Machine-learning estimates, not calculations

| Crystal | Symmetry | System | Method | Remark | Result |
|---|---|---|---|---|---|
| wurtzite ZnO | - | Li on Zn's site next to Si on O's site | ML-predicted HSE06 | - | binding energy (positive if they attract) (Li_Zn(-1) + Si_O(+4) → Li_Zn–Si_O(+3)) 3.2 eV |
| baddeleyite (ZrO2) | - | B substituting for Zr paired with a Hf atom occupying a Zr site | ML-estimated HSE06 | - | binding energy (positive if they attract) (B_Zr(+2) + Hf_Zr(0) → B_Zr–Hf_Zr(+2)) 0.01 eV |
| zinc-blende SiGe | F-43m | 1NN complex of a single Be atom replacing Si with an interstitial O atom, an ordered alloy | estimated HSE06 | shallow levels aren't counted | energy of the 0/-2 transition below the conduction band bottom 1.04 eV |
| bulk 2H-MoS2 | - | single S vacancy as a nearest neighbour of Na at an interstitial site | surrogate HSE06 | - | binding energy (positive if they attract) (v_S(0) + Na_i(+1) → v_S–Na_i(+1)) 0.32 eV |
| LaAlO3 | R-3c | Si_i^0, rhombohedral | ML-HSE06 | - | migration barrier 1.44 eV |
| tetragonal SrTiO3 | - | N on O's site next to Sc on Sr's site | ML-predicted HSE06 | shallow levels aren't counted | (+4/+3) level measured from the valence band maximum 1.57 eV |
| β-Si3N4 | - | sulfur substituting for nitrogen paired with interstitial hydrogen | surrogate HSE06 | - | energy gain upon S_N(+1) + H_i(-1) → S_N–H_i(0) 1.5 eV |
| CdTe | F-43m | Ar migration by the interstitial mechanism, zinc-blende, charge 0 | surrogate r2SCAN | - | long-range migration barrier 0.79 eV |
| 4H-SiC | P63mc | S on C's site next to interstitial Fe | ML-predicted HSE06 | shallow levels aren't counted | transition level for +1/0 relative to the VBM 2.56 eV |
| germanium | - | nearest-neighbour configuration of the Na interstitial and the V_Ge defect | ML-HSE06 | - | Fermi-level-dependent binding energy at the valence band's top 0.56 eV |
| α-Al2O3 | R-3c | Br occupying one O site directly beside C occupying one Al site | surrogate HSE06 | - | neutral-state association energy 4.81 eV |
| monoclinic Ga2O3 | - | La on Ga's site next to a vacancy of Ga | estimated HSE06 | - | binding energy (attraction positive) for La_Ga(0) + v_Ga(0) → La_Ga–v_Ga(0) 1.34 eV |